# A fitted model's guesses (not calculations)

According to ML-HSE06 + spin-orbit coupling, the In0.5625Ga0.4375As0.125P0.875/In0.875Al0.125P heterojunction, strained to InAs (001) (remark: this method failed a lab check) has a VBO (first layer relative to the second layer) of 0.2 eV.